Machine-learning estimates, not calculations

cubic MgAu(110)/cubic PbF2(110) junction by ML-estimated r²SCAN+rVV10 (remark: this method failed a lab check: work of separation) -> ideal work of separation (W_sep) 0.9 J m⁻²
tetragonal TiAl3(001)/cubic NaBr(100) junction by ML-estimated r²SCAN+rVV10 (remark: this method failed a lab check: work of separation) -> ideal work of separation (W_sep) 0.4 J m⁻²
I-42d CuInSe2(110) on R-3m GaGeTe(0001) by ML-estimated r²SCAN+rVV10 -> ideal work of separation (W_sep) 0.2 J m⁻²
tetragonal In(110)/tetragonal Ba2OTe(001) junction by ML-estimated r²SCAN+rVV10 (remark: this method failed a lab check: work of separation) -> ideal work of separation (W_sep) 0.4 J m⁻²
Cmcm ScGe2(001) on Pna21 MgGeN2(010) by ML-estimated r²SCAN+rVV10 (remark: this method failed a lab check: work of separation) -> ideal work of separation (W_sep) 1.8 J m⁻²
orthorhombic FeSe2(010)/rhombohedral Sb2TeSe2(0001) junction by ML-estimated r²SCAN+rVV10 -> ideal work of separation (W_sep) 0.3 J m⁻²
Im-3m V(110) on R3c BaB2O4(11-20) by ML-estimated r²SCAN+rVV10 (remark: this method failed a lab check: work of separation) -> ideal work of separation (W_sep) 1.2 J m⁻²
cubic PaAs(100)/cubic SrPd2(111) junction by ML-estimated r²SCAN+rVV10 -> ideal work of separation (W_sep) 1.8 J m⁻²